# Values estimated by a neural network for materials that may not exist (not first-principles results)

We ran ML-r²SCAN with HSE06 band edges on a film of IrSi on H-terminated diamond(001) (remark: this method failed a lab check) and found that its Schottky barrier to the conduction band is 4.91 eV.